Machine-learning estimates for materials that may not exist (not calculations)

amorphous Al0.5Er0.5O1.09N0.27 on 4H-SiC / ML-r2SCAN with hybrid band edges (remark: a learned potential made the glass; this method failed a lab check; 4f levels left out) / conduction band offset ΔE_c (positive if lower in 4H-SiC): 0.42 eV
Mg2LaAlS5 (magnesium lanthanum aluminum sulfide) (Cmc21) / ML-r2SCAN+rVV10 / predicted electronic band gap: 2.38 eV
Pt3Si(10-1)/MgO2H2(0001) interface / ML-r2SCAN+rVV10 with HSE06 band edges (remark: this method failed a lab check) / Schottky barrier height for electrons: 4.63 eV
La-Ni-Ca compound La4Ni2Ca3 (Cmmm) / ML-r2SCAN / ΔH_f: -0.08 eV/atom
Mg-Au-Al compound Mg2Au3Al5 (Cmc21) / ML-r2SCAN / ΔH_f: -0.40 eV/atom
Si56H35N9 glass (2.289 g/cc) / ML-r2SCAN+rVV10 (remark: a learned potential made the glass) / energy of formation: 0.04 eV/atom
bilayer TaCo2Te2 / ML-r2SCAN+rVV10 (remark: this method failed a lab check) / W_sep: 0.378 J m⁻²
CaZr(AsO4)2 (I-4m2) / ML-r2SCAN (remark: without LO-TO splitting) / highest Γ-point phonon frequency: 920 1/cm
(B2O3)0.389(HfO2)0.444(SiO2)0.167 glass / ML-r2SCAN+rVV10 (remark: a learned potential made the glass) / modulus of elasticity in tension: 68 GPa
hexagonal GaN(10-10)/BaBr2(100) interface / ML-r2SCAN+rVV10 with HSE06 band edges / valence band offset ΔE_v (positive if lower in BaBr2): 1.09 eV
Mg8Ta4Ag6Ir3 (Cmmm) / ML-r2SCAN, quasi-harmonic to first order / mean linear thermal expansion coefficient at 300 K from r2SCAN: 12.9 ×10⁻⁶ K⁻¹
Co2AuS2O10 (C2/c), at 300 K / ML-r2SCAN+U / k_L (no isotope scattering): 2.77 W/(m K)
BeAl2GeN4 (Pc), N monovacancy (V_N) / ML-DD-RSH-CAM (remark: further charges may be stable) / (0/+) defect level above the top of the valence band: 4.50 eV
diamond(110) contacted by Pt2Te3 / ML-r2SCAN with HSE06 band edges (remark: this method failed a lab check) / Schottky barrier height for electrons: 3.89 eV
hexagonal Si3N4(11-20)/Ca3WO6(001) interface / ML-r2SCAN+rVV10 (remark: this method failed a lab check) / ideal work of separation: 2.76 J m⁻²
KTa0.25Nb0.75O3/Sr0.5Pb0.5Sn0.5Ti0.5O3 heterojunction (substrate: LSAT(001)) / an ML model of a dielectric-dependent hybrid with spin–orbit coupling (remark: this method failed a lab check) / conduction band offset ΔE_c (positive if lower in KTa0.25Nb0.75O3): 1.58 eV
Sc3InTe6 (Cmc21), Te on In's site, in the growth that favours it most / ML-r2SCAN+rVV10 with HSE06 band edges (remark: further charges may be stable) / formation energy ΔE_f with the Fermi level at the center of the bandgap: 0.95 eV
TlGeI3 (Pnma) / ML-HSE06 / predicted electronic band gap: 2.46 eV
In0.1875Al0.6875Ga0.125N/AlGaN (43.75% Al) heterojunction (substrate: GaN(0001)) / ML-HSE06 with spin–orbit coupling (remark: this method failed a lab check) / conduction band offset ΔE_c (positive if lower in In0.1875Al0.6875Ga0.125N): 0.28 eV
Fr9Mn2MoF18 (Fm-3m) / ML-r2SCAN+U / predicted electronic band gap: 2.65 eV
Al0.125Ga0.875As0.4375Sb0.5625/In0.25Al0.75As0.6875Sb0.3125 on InP(001) / ML-HSE06 with spin–orbit coupling (remark: this method failed a lab check) / valence band offset ΔE_v (positive if lower in In0.25Al0.75As0.6875Sb0.3125): 0.41 eV
gallium niobate (GaNbO4) (C2) / ML-r2SCAN / electron effective mass m*: 1.73 m_e
Si0.45Sr0.31Al0.24O0.89N0.46 glass / an ML model of a learned potential / mass density: 3.40 g/cm3
HgAsPS6 (R32), at 300 K / ML-r2SCAN / k_L (no isotope scattering): 0.81 W/(m K)
SrZnP14 (strontium zinc phosphide) (Pnma), substitutional O on the P site (O_P), in the growth that favours it most / ML-r2SCAN with HSE06 band edges (remark: further charges may be stable) / formation energy ΔE_f with the Fermi level at the center of the bandgap: 1.94 eV
I-42m V3S(101) on P4/nmm LaSF(001) / ML-r2SCAN+rVV10 (remark: this method failed a lab check) / ideal work of separation: 1.67 J m⁻²
Cs2NHS2O6 (P-1) / ML-r2SCAN / electron effective mass m*: 0.54 m_e
Na3OCl(100)/monoclinic HfO2(10-1) interface / ML-r2SCAN+rVV10 (remark: this method failed a lab check) / ideal work of separation: 1.82 J m⁻²
InAu10Al2 (Fmmm), (010) surface / ML-r2SCAN / work function Φ: 4.77 eV
Nd-Lu compound Nd3Lu (Pm-3m), Lu_Nd + Nd_Lu antisite pair, charge: 0 / ML-r2SCAN / ΔE for site exchange of a nearby atom pair: 0.10 eV
β-(Al0.75Ga0.25)2O3/β-Al0.5In0.25Sc1.25O3 heterojunction (substrate: β-Al1.5In0.5O3(−201)) / an ML model of a dielectric-dependent hybrid with spin–orbit coupling (remark: this method failed a lab check) / valence band offset ΔE_v (positive if lower in β-Al0.5In0.25Sc1.25O3): -0.45 eV
K-Zr-V compound K2Zr6V (P-3m1), (10-10) surface / ML-r2SCAN / specific surface energy: 0.56 J m⁻²